Learned estimates of DFT results for materials that may not exist

Q: What does ML-DFT-r2SCAN give for orthorhombic Mn3Ti2Ta4Si5 (P2_12_12_1, no. 19)?
A: The R at λ = 450 nm is 49.8 %.

Q: What does ML-DFT-r2SCAN give for Sm2Pd2Ag (C2/c)?
A: The R at λ = 450 nm is 44.9 %.

Q: What does ML-DFT-r2SCAN give for monoclinic Ru2MgLu2 (C2/c, no. 15)?
A: The R at λ = 450 nm is 52.8 %.

Q: What does ML-DFT-r2SCAN give for rhombohedral Zn2Au4NiY (R-3m, no. 166)?
A: The R at λ = 450 nm is 58.4 %.

Q: What does ML-DFT-r2SCAN give for Ti8Mn4Re4B3 (Pm)?
A: The R at λ = 450 nm is 52.9 %.

Q: What does ML-DFT-r2SCAN give for cubic InRuFeSi (F-43m, no. 216)?
A: The R at λ = 450 nm is 45.8 %.

Q: What does ML-r2SCAN+rVV10 give for monoclinic IrBiLa4Te2 (P2/m, no. 10)?
A: The R at λ = 450 nm is 39.8 %.

Q: What does ML-DFT-r2SCAN give for rhombohedral Co4TaCu3 (R-3m, no. 166)?
A: The R at λ = 450 nm is 55.8 %.

Task: estimate the ML-DFT-r2SCAN result for tetragonal Ru2NbMg (P4/mmm, no. 123).
Answer: R at λ = 450 nm 55.3 %

Q: What does ML-DFT-r2SCAN give for monoclinic Au11PdIr (C2/m, no. 12)?
A: The R at λ = 450 nm is 55.1 %.

Task: estimate the ML-DFT-r2SCAN result for orthorhombic La12Sb5P5F2 (Pmc2_1, no. 26).
Answer: R at λ = 450 nm 35.4 %

Task: estimate the ML-DFT-r2SCAN result for rhombohedral Zn12Cu5Y2 (R-3m, no. 166).
Answer: R at λ = 450 nm 47.5 %